These calculated values have been blurred a little, so none is exact.

Approximate r2SCAN | Cu dissolved in Co (hcp) at 600 K | free energy of solute segregation to grain boundaries | 0.1 eV
Approximate r2SCAN puts the free energy of solute segregation to grain boundaries for C dissolved in Ru at 400 K at about -1.1 eV.
Checked the approximate HSE06 energy at the top of the highest solute-atom jump for diffusion of germanium-site selenium via germanium vacancies in diamond-cubic Ge (No. 227, 2- charge state) and got 0.6 eV.
In the case of the in-film Sn-on-Si substitution with 8 Ti and 2 Si neighbours at the a-Ti0.50Si0.50-on-Si contact (site 22, wide sample 4), the electron SBH shift from approximate r2SCAN (VASP, relaxed, k points: 3, spin orbit: False) is about 0.06 eV.
Approximate HSE06 (Ansatz, unrelaxed) segregation energy E_seg from the bulk for As substituting for Ge in an amorphous Ti0.33(Si,Ge)0.67 contact film on Si0.5Ge0.5 (sample 3, site 3, 4 Ti and 2 Si neighbors): about -1.40 eV.
As for Bi in place of As at the interface of In0.5Al0.5As on In0.5Ga0.5As(001) (1.44×10¹⁴ per cm²), the impurity segregation energy (interface minus bulk In0.5Al0.5As) with approximate HSE06 comes out at about -0.15 eV.
In the case of the complex formed by a carbon substitutional on silicon and a carbon substitutional on silicon (C_Si–C_Si) in beta-Si3N4 (No. 176), the association energy for neutral pair from neutral constituents (positive = bound) from approximate HSE06 is -0.3 eV.
The approximate r2SCAN value of the grain boundary segregation energy for the lowest-energy site for Mn dissolved in Ru at 600 K is about -0.21 eV.
Based on approximate r2SCAN+rVV10 with HSE06 band edges, the valence band offset ΔE_v (positive if lower in the top layer) for a bilayer with PbI2 on top of TiNBr (remark: this method failed a lab check: barrier for holes) is estimated at 0.13 eV.
The approximate r2SCAN vacancy formation energy E_f for diffusion of molybdenum-site ruthenium via molybdenum vacancies in bcc Mo (No. 229) is about 2.43 eV.
Note on Bi_Ge or Bi_Si at the Si0.5Ge0.5/Ge(001) heterointerface (1.55×10¹⁴ cm⁻²) (remark: the alloy is an ordered stand-in): site energy inside Si0.5Ge0.5 with respect to that inside Ge with approximate r2SCAN is -0.1 eV.
Within the approximate PBE0 approximation, the (+/0) donor level above the valence band for Ga on Zn's site next to N on O's site in wurtzite ZnO (P63mc) takes the value about 1.41 eV.
